At the ML-r²SCAN with HSE06 band edges level, $\mathrm{H_{i}}$ in monoclinic zinc vanadium oxide (Zn$_{4}$V$_{2}$O$_{9}$) [P2$_{1}$] (remark: further charges may be stable) shows a transition level above valence band (+1/0) of 2.9 eV.

At the ML-r²SCAN+rVV10 level, Y2MnFeH8 [Cmmm] shows a bulk modulus of 101 GPa.